At the ML-r²SCAN level, Ag$_{2}$NiBa$_{2}$ in Cmcm, orthorhombic shows an E$_{coh}$ of 2.9 eV per atom.